Estimates for ideal, clean interfaces

Q: What does ML-r2SCAN+rVV10 give for Pm-3m Ni3Si(110) on Pnma Ni2Si(100)?
A: The work of separation is 4.95 J/m².

Q: What does ML-r2SCAN+rVV10 give for Pm-3m ZrIr3(100) on P-6m2 MoC(10-11)?
A: The work of separation is 4.91 J/m².